Surrogate-model predictions

Within ML-estimated r2SCAN+rVV10, a Pm-3m ScRh3(100)/P63/mmc PtSn(10-10) junction is found to have a W_sep of 3 J/m2. a Fm-3m Fe3Al(100)/F-43m BeTe(110) junction was studied in ML-estimated r2SCAN+rVV10 (remark: this method failed a lab check: work of separation), where its W_sep equals 1.51 J/m2. a Fm-3m Ir(100)/Pnma SnSe(100) junction was studied in ML-estimated r2SCAN+rVV10 (remark: this method failed a lab check: work of separation), where its W_sep equals 2.09 J/m2. a P4/mmm MnPt(110)/Pm-3m NdCd(110) junction was studied in ML-estimated r2SCAN+rVV10, where its W_sep equals 2.83 J/m2. a P63/mmc Ti2AlC(0001)/C2/m Ni3Sn4(001) junction was studied in ML-estimated r2SCAN+rVV10, where its W_sep equals 3.71 J/m2. P4/mmm Ba2Nb5O9(001) on Fm-3m ErAs(100) was studied in ML-estimated r2SCAN+rVV10, where its W_sep equals 1.76 J/m2. Within ML-estimated r2SCAN+rVV10, Pm-3m SrTl(110) on Pnnm CrB4(100) is found to have a W_sep of 2.35 J/m2. Within ML-estimated r2SCAN+rVV10, an Im-3m W(100)/P21/c Ag2SiS3(001) junction (remark: this method failed a lab check: work of separation) is found to have a W_sep of 2.43 J/m2. a Pbcn V2C(110)/Fm-3m ScB12(110) junction was studied in ML-estimated r2SCAN+rVV10, where its W_sep equals 6.65 J/m2. Within ML-estimated r2SCAN+rVV10, a Fm-3m K2Te(110)/F-43m AlP(110) junction is found to have a W_sep of 0.61 J/m2. Within ML-estimated r2SCAN+rVV10, Pnma IrSi(010) on Pnnm InS(101) (remark: this method failed a lab check: work of separation) is found to have a W_sep of 1.48 J/m2. a Fm-3m RbH(110)/I-42m Cu2CdSiTe4(001) junction was studied in ML-estimated r2SCAN+rVV10, where its W_sep equals 0.94 J/m2. a Pm-3m CuAu3(100)/Pnma BaH2(001) junction was studied in ML-estimated r2SCAN+rVV10 (remark: this method failed a lab check: work of separation), where its W_sep equals 1.51 J/m2. Within ML-estimated r2SCAN+rVV10, P63/mmc Sr(10-10) on Pnma AlO2H(100) (remark: this method failed a lab check: work of separation) is found to have a W_sep of 0.59 J/m2. a P6322 Ni3N(0001)/I4/mmm TiAl3(001) junction was studied in ML-estimated r2SCAN+rVV10, where its W_sep equals 4.53 J/m2. Within ML-estimated r2SCAN+rVV10, Li(110)/LiGaO2(010) (remark: this method failed a lab check: a work of adhesion's change between two substrates) is found to have a W_sep of 2.02 J/m2. Within ML-estimated r2SCAN+rVV10, a P63/mmc Lu(0001)/Fm-3m LaP(100) junction (remark: this method failed a lab check: work of separation) is found to have a W_sep of 2.02 J/m2. Within ML-estimated r2SCAN+rVV10, Fm-3m ZrB12(100) on Fm-3m ZrO2(110) (remark: this method failed a lab check: work of separation) is found to have a W_sep of 2.07 J/m2. Within ML-estimated r2SCAN+rVV10, an I-4 Ni3P(110)/P4/mmm TaRu(101) junction is found to have a W_sep of 3.85 J/m2. a Fm-3m Ag(111)/P63/mmc CaIn2P2(0001) junction was studied in ML-estimated r2SCAN+rVV10 (remark: this method failed a lab check: work of separation), where its W_sep equals 1.97 J/m2. P-6m2 MoC(11-20) on P31c Si3N4(10-10) was studied in ML-estimated r2SCAN+rVV10 (remark: this method failed a lab check: work of separation), where its W_sep equals 2.59 J/m2. Within ML-estimated r2SCAN+rVV10, a P-1 HfZrO4(001) [baddeleyite (001)]/Pna21 CdP2(100) junction is found to have a W_sep of 0.92 J/m2. a Pm-3m Ni3Si(100)/Pnma CaSnO3(010) junction was studied in ML-estimated r2SCAN+rVV10 (remark: this method failed a lab check: work of separation), where its W_sep equals 2.47 J/m2. P4/nmm HfSiS(001) on P41212 Ti5Si4(001) was studied in ML-estimated r2SCAN+rVV10, where its W_sep equals 1.36 J/m2. a Pm-3m YbIn(111)/I4/mmm In(101) junction was studied in ML-estimated r2SCAN+rVV10, where its W_sep equals 1.66 J/m2. V(110)/YSi(010) was studied in ML-estimated r2SCAN+rVV10 (remark: this method has passed no lab check, and failed one on pairs that react), where its W_sep equals 2.63 J/m2. Within ML-estimated r2SCAN+rVV10, a P-3m1 Sb2Te(0001)/Pm-3m Pd3Sn(111) junction is found to have a W_sep of 1.29 J/m2. Within ML-estimated r2SCAN+rVV10, a P63/mmc Zr2N2S(0001)/P63/mmc MoTe2(0001) junction is found to have a W_sep of 0.55 J/m2. P63mc ZnO(10-10) on Pcca BiGaO3(010) was studied in ML-estimated r2SCAN+rVV10, where its W_sep equals 0.68 J/m2. Fm-3m Pd(100) on F-43m GaAs(100) was studied in ML-estimated r2SCAN+rVV10 (remark: this method failed a lab check: work of separation), where its W_sep equals 3.35 J/m2. Within ML-estimated r2SCAN+rVV10, a R-3m B6As(10-11)/F-43m GaN(110) junction is found to have a W_sep of 3.19 J/m2. P42/mnm IrO2(110) on P-3m1 CaMg2N2(0001) was studied in ML-estimated r2SCAN+rVV10 (remark: this method failed a lab check: work of separation), where its W_sep equals 1.79 J/m2.